tetragonal ZrO2 (001)/ZnP2 (001) | ML-r2SCAN+rVV10 (remark: this method failed a lab check) | interfacial work of separation: 0.7 J m-2